Values estimated by a neural network for materials that may not exist.

Within ML-DFT (r2SCAN), one platinum and one plutonium atom with their lattice sites swapped in plutonium platinum oxide Pu<sub>7</sub>PtO<sub>16</sub> in Immm, #71 (charge: 0) is found to have a defect formation energy E<sub>form</sub> of a closely spaced antisite pair of 2.44 eV.
an InSb/InAs<sub>1−x</sub>Sb<sub>x</sub> (x = 0.0625) heterostructure, (110) orientation, at the in-plane lattice constant of Al<sub>0.1875</sub>Ga<sub>0.8125</sub>Sb was studied in ML-HSE06 with spin–orbit coupling (remark: this method failed a lab check), where its valence band offset (InSb relative to InAs<sub>0.9375</sub>Sb<sub>0.0625</sub>) equals 0.91 eV.
N on Se's site in Tl3BSe3 in P21/m (in the growth that favours it most) was studied in ML-r2SCAN+rVV10 with HSE06 band edges (remark: further charges may be stable), where its E<sub>form</sub> (E<sub>F</sub> at midgap) equals 3.29 eV.
MgS0.25Se0.625Te0.125/AlAs0.125Sb0.875 on InP(001) was studied in ML-HSE06 with spin–orbit coupling (remark: this method failed a lab check), where its conduction band offset (AlAs<sub>0.125</sub>Sb<sub>0.875</sub> relative to MgS<sub>0.25</sub>Se<sub>0.625</sub>Te<sub>0.125</sub>) equals 0.11 eV.
LiVBi2O7 in P212121 was studied in ML-r2SCAN+U (remark: without LO-TO splitting), where its highest Γ-point phonon frequency equals 881 cm^-1.
the calcium copper cadmium oxide Ca<sub>9</sub>Cu<sub>2</sub>Cd<sub>4</sub>O<sub>14</sub> in C2/m, #12 was studied in ML-GW (G₀W₀@r2SCAN), where its predicted band gap equals 3.12 eV.
the Ta-Hg-Bi compound Ta<sub>5</sub>HgBi<sub>2</sub> in P4/mmm, #123 was studied in ML-DFT (r2SCAN), where its predicted band gap equals 0.00 eV.
Ba<sub>2</sub>CBi in C2, #5 was studied in ML-DFT (r2SCAN) (remark: without LO-TO splitting), where its highest Γ-point phonon frequency equals 1177 cm^-1.
a TiGa<sub>3</sub>/Cd<sub>2</sub>SeTe(110) Schottky contact was studied in ML-DFT (r2SCAN), where its interfacial energy equals 1.00 J/m2.
A neutral Pt vacancy in ThGa8Pt8 in Cmcm (Pt-rich) was studied in ML-DFT (r2SCAN), where its formation energy E<sub>f</sub> equals 1.33 eV.
Within ML-DFT (r2SCAN), the (11-2) face of Ca-Zn-In compound Ca<sub>3</sub>Zn<sub>3</sub>In in C2/m, #12 is found to have an E<sub>surf</sub> of 0.73 J/m2.
Within ML-RPBE, the (0001) face of nickel iridium boride NiIr<sub>3</sub>B<sub>3</sub> in R-3, #148 is found to have an energy of oxygen adsorption with the revised Perdew–Burke–Ernzerhof (RPBE) functional of 0.18 eV.
Within ML-r2SCAN+rVV10, Mg2PoTe in P3m1 is found to have a predicted band gap of 2.03 eV.
Within ML-DFT (r2SCAN), the Sr-Mg-Pd compound SrMg<sub>3</sub>Pd<sub>2</sub> in P6/mmm, #191 is found to have a modulus of rigidity (G) of 24.8 GPa.
Au<sub>2</sub>Ca<sub>5</sub>S<sub>4</sub>O<sub>4</sub> in I4/mmm, #139 (300 K) was studied in ML-DFT (r2SCAN), where its isotope-pure lattice thermal conductivity (LTC) equals 2.95 W/mK.
Within ML-DFT (r2SCAN), the calcium aluminum oxide CaAl<sub>2</sub>O<sub>4</sub> in Pnnm, #58 (300 K) is found to have an isotope-pure lattice thermal conductivity (LTC) of 9.4 W/mK.
ScSi<sub>3</sub>N<sub>5</sub> in P6<sub>3</sub>/mmc, #194 was studied in ML-r2SCANh, where its ε(0) equals 11.0.
Within ML-r2SCAN+U, CoV2O6 in C2/m (remark: without LO-TO splitting) is found to have a highest Γ-point phonon frequency of 926 cm^-1.
SiO<sub>2</sub>-B<sub>2</sub>O<sub>3</sub>-ZrO<sub>2</sub> glass (molar ratio 74.7:9.9:15.4) was studied in ML-DFT (r2SCAN) (remark: a learned potential made the glass), where its low-frequency dielectric constant equals 4.91.
Within ML-DFT (r2SCAN), SnO<sub>2</sub>-Ga<sub>2</sub>O<sub>3</sub>-ZnO glass (molar ratio 52.8:25.8:21.4) (remark: a learned potential made the glass) is found to have a low-frequency dielectric constant of 13.5.
the silver tantalum oxide Ag<sub>3</sub>TaO<sub>4</sub> in P2<sub>1</sub>2<sub>1</sub>2, #18 was studied in ML-DFT (r2SCAN), where its modulus of rigidity (G) equals 16.1 GPa.
La15Nb2Zn4Sn3 in Cmm2 was studied in ML-DFT (r2SCAN), where its predicted band gap equals 0.00 eV.
Pa-3 PtAs2(100) on P-3m1 CaMg2Sb2(0001) was studied in ML-r2SCAN+rVV10 with HSE06 band edges, where its valence band offset (PtAs<sub>2</sub> relative to CaMg<sub>2</sub>Sb<sub>2</sub>) equals -0.11 eV.
SrO-Al<sub>2</sub>O<sub>3</sub>-SiO<sub>2</sub> glass (molar ratio 73.1:19.8:7.2) was studied in ML-r2SCAN+rVV10 (remark: a learned potential made the glass), where its mass density (ρ) equals 3.98 g/cm3.
monolayer WS2 on Cd(0001) was studied in ML-r2SCAN+rVV10, where its unrelaxed separation energy per unit area equals 0.44 J/m2.
Within ML-r2SCAN+rVV10 with HSE06 band edges, monolayer α-In2Se3 (octahedral In down) on Sb(01-12) (remark: this method failed a lab check) is found to have an electron Schottky barrier of -0.41 eV.
Within ML-r2SCAN+rVV10 with HSE06 band edges, I4<sub>1</sub>/amd BaCu<sub>2</sub>O<sub>2</sub>(001) with a Fm-3m LiBr(100) overlayer is found to have a valence band offset (LiBr relative to BaCu<sub>2</sub>O<sub>2</sub>) of -1.73 eV.
Within an ML model of a dielectric-dependent hybrid with spin–orbit coupling, a KTaO<sub>3</sub>/LaAlO<sub>3</sub> heterostructure, (001) orientation, at the in-plane lattice constant of LaGaO<sub>3</sub> (remark: this method failed a lab check) is found to have a valence band offset (KTaO<sub>3</sub> relative to LaAlO<sub>3</sub>) of -0.24 eV.
A Co dopant on a Zn site (CoZn) in Zn<sub>2</sub>KPo<sub>2</sub> in P2<sub>1</sub>/c, #14 was studied in ML-r2SCAN with HSE06 band edges (remark: further charges may be stable), where its acceptor ionization energy (0/1−) equals 0.97 eV.
Mg migration by the vacancy mechanism in K2PbMgO4 in P2/m (charge: 2, path: the easiest) was studied in ML-HSE06 on a learned potential's paths, where its activation energy for migration equals 1.79 eV.
Within ML-r2SCAN+U, the (1-10) face of Co<sub>3</sub>Cr<sub>4</sub>As<sub>6</sub>O<sub>24</sub> in P-1, #2 (from the bulk band edges) is found to have an ionization potential of 7.00 eV.
Within ML-r2SCAN+rVV10, ML GeSe contacted by Sn(101) is found to have an unrelaxed separation energy per unit area of 0.51 J/m2.